All results below come from a machine-learned surrogate that estimates what the named method would give; none is a calculation or measurement. Some random noise has been added.

For Sn(100) deposited over 7.0e14 atoms/cm² of Cl on Pd2Si(10-11) (Fe2P structure) (remark: this method has passed no lab check, and failed one on pairs that react), the work of separation at the ML-r2SCAN+rVV10 level of theory is 0.7 J/m².
Going by ML-r2SCAN, the segregation energy (final minus initial energy as the dopant leaves the semiconductor interior for the best interface site) for the N_i defect at the junction of Pt2Si and SiGe(001) (remark: an idealized interface) should be about -0.53 eV.
Our ML-r2SCAN estimate of the segregation energy per dopant atom for the PtTe2 (relaxed from COD 1537197)/Si(110) interface with a substitutional C atom (remark: an idealized interface) is 0.0 eV.
For Sn occupying one N site immediately neighbouring the Na_i defect in orthorhombic Si2N2O, the ML-HSE06 pair binding energy (neutral charge states, negative if unbound) is 3.8 eV.
If you need the neutral binding energy (referenced to the two isolated neutral defects, positive if pairing is favoured) for a single S interstitial in the first coordination shell of the Al-on-Si substitution in SiGe, ordered as zinc blende (the real alloy is random), ML-HSE06 gives 0.6 eV.
Applied to the La/Si(110) interface with N on the Si sublattice (remark: an idealized interface), ML-r2SCAN gives the interface segregation energy (lowest-energy interface site minus semiconductor bulk site) as -3.2 eV.
Going by ML-r2SCAN, the relaxed work of separation for the interface between Ag(001) and TaN(10-10) (tungsten carbide structure) containing C at a dose of 3.2e14 cm^-2 (remark: not checked against measurements) should be 1.26 J/m2.
Going by ML-r2SCAN, the minimum segregation energy (interface minus semiconductor interior, at the most favourable site) for interstitial Zr placed at the YB2-on-Si(111) interface (remark: an idealized interface) should be -1.12 eV.
For P at a site normally held by Ti in the first coordination shell of an empty Ti lattice site in rutile TiO2, the ML-HSE06 binding energy (energy released when two neutral defects form a neutral pair) is about 4.12 eV.
